However they are worded, all statements below give machine-learned estimates of the named method's results, not calculations or measurements. Some random noise has been added.

The ML-predicted HSE prediction for the E_bind (neutral pair from neutral constituents, energy released on pairing) of Cl on N's site next to interstitial Pt in BN (F-43m) is 2.1 eV.
For the binding energy of the complex (neutral defects, isolated defects minus complex) for a pair made of Ru in an interstitial position and Na in an interstitial position (Ru<sub>i</sub>–Na<sub>i</sub>) in zinc-blende gallium arsenide (F-43m), the ML-predicted HSE value is about 0.8 eV.
Within the ML-predicted HSE approximation, the Eb (> 0 is attractive) for neutral pair from neutral constituents for the selenium–hydrogen complex (Se_O–H_i) in θ-Al2O3 takes the value -0.69 eV.
The ML-predicted HSE value of the binding energy of the complex (neutral defects, energy released on pairing) for a vacancy of Si next to interstitial Cl in Si2N2O (Cmc21) is 4.93 eV.
ML-predicted HSE puts the incremental binding energy (separate cluster and interstitial minus the combined complex, all neutral) for an interstitial Co atom held at a monovacancy with three Ga substituted in its first shell in diamond-cubic germanium (Fd3̄m) at 2.4 eV.
The ML-predicted HSE result for the association energy (neutral defects, energy released on pairing) of the Na_i–Zn_i center in rutile O2Ti (P42/mnm) is 0.73 eV.
